Predictions of a model fitted to DFT for possibly hypothetical materials.

With ML-DFT-r2SCAN, we obtain for ZrRu3N (zirconium ruthenium nitride) (P4/mmm) an electrical resistivity at 300 K of 17.2 μΩ-cm.
Calculations on LaAg2Al3 (P6/mmm) with ML-DFT-r2SCAN yield an electrical resistivity at 300 K of 17.7 μΩ-cm.
Calculations on intermetallic Ti6NbZn (P4/mmm) with ML-DFT-r2SCAN yield an electrical resistivity at 300 K of 116 μΩ-cm.
With ML-DFT-r2SCAN, we obtain for intermetallic ScAu3 (Pm-3m) an electrical resistivity at 300 K of 14.6 μΩ-cm.
With ML-DFT-r2SCAN, we obtain for LiRu2Al (I4/mmm) an electrical resistivity at 300 K of 18.7 μΩ-cm.
With ML-DFT-r2SCAN, we obtain for In6Hf2N7 (Fm-3m) an electrical resistivity at 300 K of 67 μΩ-cm.
With ML-DFT-PBEsol, we obtain for BCu3GaHf3Pt (Pm) an electrical resistivity at 300 K of 54 μΩ-cm.
With ML-PBEsol + SOC, we obtain for LaSbSe (P4/nmm) an electrical resistivity at 300 K of 28.5 μΩ-cm.
Calculations on intermetallic Ca3Zr2 (R-3) with ML-DFT-r2SCAN yield an electrical resistivity at 300 K of 119 μΩ-cm.
With ML-DFT-r2SCAN, we obtain for As4Mn5Se (Cm) an electrical resistivity at 300 K of 66 μΩ-cm.
Calculations on PtSnP (platinum tin phosphide) (P2_1/c) with ML-DFT-r2SCAN yield an electrical resistivity at 300 K of 44.8 μΩ-cm.
Calculations on Tc6Ru2H (technetium ruthenium hydride) (Fm-3m) with ML-DFT-r2SCAN yield an electrical resistivity at 300 K of 16.1 μΩ-cm.
With ML-DFT-r2SCAN, we obtain for Pt4In3Ga (Pmmm) an electrical resistivity at 300 K of 9.6 μΩ-cm.
Calculations on intermetallic Sr2Rh3 (P-3m1) with ML-DFT-PBEsol yield an electrical resistivity at 300 K of 53 μΩ-cm.
With ML-DFT-r2SCAN, we obtain for Ca2Th31Al4 (P6222) an electrical resistivity at 300 K of 99 μΩ-cm.
With ML-DFT-r2SCAN, we obtain for CaCoGe2 (Cmcm) an electrical resistivity at 300 K of 26.3 μΩ-cm.
Calculations on Ti5Pt2C3 (titanium platinum carbide) (R-3m) with ML-DFT-PBEsol yield an electrical resistivity at 300 K of 39.1 μΩ-cm.
With ML-DFT-r2SCAN, we obtain for SrYBe2B2C (Imm2) an electrical resistivity at 300 K of 28.3 μΩ-cm.
With ML-DFT-r2SCAN, we obtain for Cu18Ir20Nb3PdZn6 (P-3m1) an electrical resistivity at 300 K of 17.3 μΩ-cm.
With ML-DFT-PBEsol, we obtain for intermetallic Lu3Bi4 (Cmmm) an electrical resistivity at 300 K of 31.5 μΩ-cm.
With ML-DFT-r2SCAN, we obtain for B2C6Pt3 (P6/mmm) an electrical resistivity at 300 K of 11.8 μΩ-cm.
Calculations on intermetallic ScRu6Ga5 (Pmma) with ML-DFT-r2SCAN yield an electrical resistivity at 300 K of 23.9 μΩ-cm.
With ML-DFT-r2SCAN, we obtain for V5Ni4Sb4 (vanadium nickel antimonide) (I4/m) an electrical resistivity at 300 K of 108 μΩ-cm.
With ML-PBEsol + SOC, we obtain for LuCuSb (lutetium copper antimonide) (P-62m) an electrical resistivity at 300 K of 43.4 μΩ-cm.
Calculations on LaCr9Fe7Pt (Pm-3m) with ML-DFT-PBEsol yield an electrical resistivity at 300 K of 90 μΩ-cm.
Calculations on BNTi2 (C2) with ML-DFT-r2SCAN yield an electrical resistivity at 300 K of 33.7 μΩ-cm.
With ML-DFT-r2SCAN, we obtain for Ag8Au8Hg3Te5 (P4/mbm) an electrical resistivity at 300 K of 41.4 μΩ-cm.
With ML-DFT-r2SCAN, we obtain for RbMn7Ge2 (rubidium manganese germanide) (Cmcm) an electrical resistivity at 300 K of 102 μΩ-cm.
Calculations on intermetallic ZrIr (Cmcm) with ML-DFT-r2SCAN yield an electrical resistivity at 300 K of 18.4 μΩ-cm.
With ML-DFT-r2SCAN, we obtain for intermetallic NiSc3 (Pnma) an electrical resistivity at 300 K of 168 μΩ-cm.
Calculations on Ni2CdGe2 (P-3m1) with ML-DFT-r2SCAN yield an electrical resistivity at 300 K of 12.3 μΩ-cm.
Calculations on Au6Ba5Ho10P (P-3) with ML-DFT-PBEsol yield an electrical resistivity at 300 K of 199 μΩ-cm.